Machine-learning estimates, not calculations

[ML-predicted r2SCAN+rVV10] film of cubic CoAl (110) on cubic TiNiSn (110) (remark: this method failed a lab check: work of separation): work of interfacial separation = 4.35 J/m²
[ML-predicted r2SCAN+rVV10] film of hexagonal V₂AlC (0001) on orthorhombic LaBO₃ (100) (remark: this method failed a lab check: work of separation): work of interfacial separation = 1.86 J/m²
[ML-predicted r2SCAN+rVV10] P-31c Ti3O(10-10) on P63/mmc Ti2AlC(0001): work of interfacial separation = 3.55 J/m²
[ML-predicted r2SCAN+rVV10] P42/mnm RuO2(110) on Fm-3m Co(110): work of interfacial separation = 2.51 J/m²
[ML-predicted r2SCAN+rVV10] film of monoclinic SrBiO₃ (101̄) on cubic PbS (110): work of interfacial separation = 0.99 J/m²
[ML-predicted r2SCAN+rVV10] film of CuAu-type NbIr (100) on body-centered cubic Na (100): work of interfacial separation = 1.84 J/m²
[ML-predicted r2SCAN+rVV10] P-3m1 Co2AlSi2(0001) on Pm-3m TmAu(111): work of interfacial separation = 2.86 J/m²
[ML-predicted r2SCAN+rVV10] P213 CoSi(110) on Imma Zn2SnO4(100) [spinel (110)] (remark: this method failed a lab check: work of separation): work of interfacial separation = 1.97 J/m²
[ML-predicted r2SCAN+rVV10] film of hexagonal MgB₂ (101̄1) on β-Ta₂N (0001): work of interfacial separation = 4.35 J/m²
[ML-predicted r2SCAN+rVV10] P42/mbc SeO2(100) on Pnma SrCO3(100): work of interfacial separation = 0.68 J/m²
[ML-predicted r2SCAN+rVV10] film of cubic LuRh₂ (111) on MAX-phase Zr₂InN (0001): work of interfacial separation = 4.83 J/m²
[ML-predicted r2SCAN+rVV10] film of tetragonal FePt (101) on tetragonal CuInSe₂ (101) (remark: this method failed a lab check: work of separation): work of interfacial separation = 1.6 J/m²
[ML-predicted r2SCAN+rVV10] film of MAX-phase Zr₂InN (101̄0) on hexagonal close-packed Os (101̄1): work of interfacial separation = 2.93 J/m²
[ML-predicted r2SCAN+rVV10] film of cubic MgPd (100) on hcp Er (0001): work of interfacial separation = 3.55 J/m²
[ML-predicted r2SCAN+rVV10] film of rhombohedral Ti₂O₃ (011̄2) on orthorhombic Si₂N₂O (100) (remark: this method failed a lab check: work of separation): work of interfacial separation = 3.14 J/m²
[ML-predicted r2SCAN+rVV10] film of β-Co (110) on tetragonal MgF₂ (110) (remark: this method failed a lab check: work of separation): work of interfacial separation = 0.65 J/m²
[ML-predicted r2SCAN+rVV10] Pm-3m LaZn(110) on Pm-3m MgAg(110): work of interfacial separation = 1.77 J/m²
[ML-predicted r2SCAN+rVV10] film of hexagonal NiSb (0001) on tetragonal CuAu (110): work of interfacial separation = 2.85 J/m²
[ML-predicted r2SCAN+rVV10] film of rhombohedral LiPb (101̄1) on hexagonal Ti₃Se₄ (112̄0): work of interfacial separation = 0.78 J/m²
[ML-predicted r2SCAN+rVV10] film of rhombohedral Sb (011̄5) on trigonal Ag₂F (011̄1): work of interfacial separation = 0.82 J/m²
[ML-predicted r2SCAN+rVV10] film of full-Heusler Co₂FeAl (110) on bcc Cr (100): work of interfacial separation = 3.92 J/m²
[ML-predicted r2SCAN+rVV10] film of orthorhombic ZrSi (010) on rhombohedral perovskite LaCuO₃ (011̄2): work of interfacial separation = 5.28 J/m²
[ML-predicted r2SCAN+rVV10] film of trigonal Ta₂C (0001) on MgCu2-type ZrW₂ (111): work of interfacial separation = 6.67 J/m²
[ML-predicted r2SCAN+rVV10] Li (110)/TaN-terminated ε-TaN-type TaN (112̄1) interface (remark: this method has passed no lab check, and failed one on pairs that react): work of separation (WoS) = 2.18 J/m²